compound  theory  remark  electron barrier from PbSn$_{0.5}$Ti$_{0.5}$O$_{3}$ into NaTa$_{0.5}$Sb$_{0.5}$O$_{3}$ [eV]
PbSn$_{0.5}$Ti$_{0.5}$O$_{3}$–NaTa$_{0.5}$Sb$_{0.5}$O$_{3}$ heterointerface, (001) orientation, at the in-plane lattice constant of AgNbO$_{3}$  an ML model of a dielectric-dependent hybrid+SOC  this method failed a lab check  0.58